Neural-network predictions for known or invented materials:

With ML-r2SCAN meta-GGA, we obtain for orthorhombic IrWNb₁₄ [Cmmm] an interband ε2 (3 eV) of 18.8.
With ML-r2SCAN meta-GGA, we obtain for monoclinic Pd₄Ni₆Ba₅ [Cc] an interband ε2 (3 eV) of 11.3.
Calculations on tetragonal SrZn₂MnBa [P4/mmm] with ML-r2SCAN meta-GGA yield an interband ε2 (3 eV) of 6.59.
Calculations on tetragonal IrNb₂Ti [P4₂/mmc] with ML-r2SCAN meta-GGA yield an interband ε2 (3 eV) of 16.9.
With ML-r2SCAN meta-GGA, we obtain for orthorhombic Pd₁₆SnAgAl₄ [Amm2] an interband ε2 (3 eV) of 10.5.
With ML-r2SCAN meta-GGA, we obtain for orthorhombic In₂Cu₄Zr [Cmmm] an interband ε2 (3 eV) of 14.4.
With ML-r2SCAN meta-GGA, we obtain for tetragonal Rh₂ScNb [P4/mmm] an interband ε2 (3 eV) of 14.6.
With ML-r2SCAN meta-GGA, we obtain for orthorhombic SnPt₂Sr₂ [Immm] an interband ε2 (3 eV) of 7.74.
Calculations on orthorhombic YAsSe [Immm] with ML-r2SCAN meta-GGA yield an interband ε2 (3 eV) of 6.49.
With ML-r2SCAN meta-GGA, we obtain for MoVIr6 [P-6m2] an interband ε2 (3 eV) of 35.0.
With ML-r2SCAN meta-GGA, we obtain for monoclinic Ir₅RhB₄ [C2/m] an interband ε2 (3 eV) of 12.6.
Calculations on rhombohedral Zn₄Ca₁₅Sr₈ [R3] with ML-r2SCAN meta-GGA yield an interband ε2 (3 eV) of 2.34.